| Formula | Symmetry | Functional | Remark | Result |
|---|---|---|---|---|
| interface of Si1−xGex (x = 0.75) with Si1−xGex (x = 0.53125) on a (001) Si0.75Ge0.25 substrate | - | ML-HSE06 + spin-orbit coupling | this method failed a lab check | valence band discontinuity ΔEv (positive if higher in Si0.25Ge0.75) 0.24 eV |
| YAg3Co4O12 | Im-3 | ML-r²SCAN+U | - | bulk modulus B 228 GPa |